We used a machine-learned model to estimate what the named method would give for every value below; these are not calculations or measurements. Some random noise has been added.

The ML-estimated HSE06 data give the binding energy for a pair of adjacent defects in θ-Al2O3 comprising one Ru atom in an interstitial position and a single Ta interstitial (remark: all defects neutral) as about 2.7 eV.
The ML-estimated HSE06 data give the complex binding energy (sum of the two neutral formation energies minus that of the neutral pair) for the Zn_Te substitutional defect immediately neighbouring an adsorbed Cu atom in monolayer MoTe2 as 1.1 eV.
Question: For a defect pair in Ga2O3 with S on the O sublattice next to Sb on the O sublattice, what is the neutral-pair binding energy in ML-estimated HSE06? Answer: -0.53 eV.
The short answer is that the ML-estimated HSE06 defect-pair binding energy for an extra S atom between lattice sites paired with one Cl atom in place of a host O atom at nearest-neighbour distance in rutile GeO2 (remark: all defects neutral) is 1.20 eV.
ML-estimated HSE06 | Sb substituting for Al as a nearest neighbour of Hf on the Al sublattice in θ-Al2O3 | complex binding energy (sum of the two neutral formation energies minus that of the neutral pair) | 1.2 eV
If ML-estimated HSE06 is used for monolayer MoSe2 containing an extra Zn atom on the monolayer and Ru on the Mo sublattice as nearest neighbours, the resulting defect-pair binding energy (all species neutral, positive for attraction) is 1.5 eV.
Density functional theory with ML-estimated HSE06 puts the pair dissociation energy (energy needed to split the neutral pair into isolated neutral defects) for cuprite Cu2O containing one Al atom in place of a host Cu atom and one Cd atom in place of a host Cu atom as nearest neighbours at 1.3 eV.
The ML-estimated HSE06 neutral-pair binding energy for Sn on the Sr sublattice and the La-on-Sr substitution on neighbouring sites in SrTiO3 is 1.00 eV.
Our ML-estimated HSE06 estimate of the pair binding energy for Ni on the W sublattice and substitutional Si on the Se site side by side in monolayer WSe2 (remark: all defects neutral) is 1.7 eV.
The ML-estimated HSE06 result for the association energy (energy released on pairing, with all species neutral) of the nearest-neighbour pair of the V_N defect and Br on the N sublattice in wurtzite GaN is 1.4 eV.
Density functional theory with ML-estimated HSE06 puts the complex binding energy (sum of the two neutral formation energies minus that of the neutral pair) for the nearest-neighbour configuration of a single Re atom replacing Zn and Pd occupying one Zn site in zinc-blende ZnSe at 1.7 eV.
ML-estimated HSE06 | θ-Al2O3 containing interstitial vanadium and a single Mn atom replacing Al as nearest neighbours | neutral-pair binding energy | about 4.2 eV
System: Pd at an interstitial site as a nearest neighbour of one B atom in an interstitial position in SnO2; functional: ML-estimated HSE06; neutral binding energy (referenced to the two isolated neutral defects, positive if pairing is favoured): 0.4 eV.
Checked the ML-estimated HSE06 neutral binding energy (referenced to the two isolated neutral defects, positive if pairing is favoured) for the nearest-neighbour configuration of Na substituting for Cu and one S atom in place of a host O atom in cuprite Cu2O and got about 0.0 eV.
In the ML-estimated HSE06 description of rutile GeO2 containing Te at a site normally held by O and Zr at a site normally held by Ge as nearest neighbours, the binding energy (energy released when two neutral defects form a neutral pair) is -0.1 eV.
The ML-estimated HSE06 neutral binding energy (referenced to the two isolated neutral defects, positive if pairing is favoured) for a pair of adjacent defects in AlAs comprising an extra Li atom between lattice sites and N substituting for As is 0.69 eV.
